HfGa2MoO8 (Cmmm, #65) by ML-r2SCAN+U → elastic stiffness constant C66 39.4 GPa